# Properties predicted by machine learning for known or invented materials (not simulated directly)

## Zr2Ga2SeO11 [#2]
ML-DFT-HSE06 results
estimated bandgap: 3.75 eV